Values estimated by a neural network for known or invented materials (not simulated directly)

When Ba2PdNi (P4/mmm, no. 123) is calculated with ML-r²SCAN, the R(650 nm) is 48.5 %.
We ran ML-r²SCAN on Pd2Al (P21/m, no. 11) and found that its R(650 nm) is 63.2 %.
When Nb2SnB2 (Immm) is calculated with ML-r²SCAN, the R(650 nm) is 52.0 %.
When Sb2NiAl (I-4m2, no. 119) is calculated with ML-r²SCAN, the R(650 nm) is 53.5 %.
We ran ML-r²SCAN on Pt5Po6 (C2/m, no. 12) and found that its R(650 nm) is 69.5 %.
When NbRh6Ge5 (Immm, no. 71) is calculated with ML-r²SCAN, the R(650 nm) is 54.6 %.
When Ni4AgSe2S (P2/m, no. 10) is calculated with ML-r2SCAN+rVV10, the R(650 nm) is 53.6 %.
When MgPdCuAu (Pmmm, no. 47) is calculated with ML-r²SCAN, the R(650 nm) is 68.8 %.